1. CrW3S3O3 (space group P1, #1): ML-r2SCAN meta-GGA D(E_F) 0.144 per eV per atom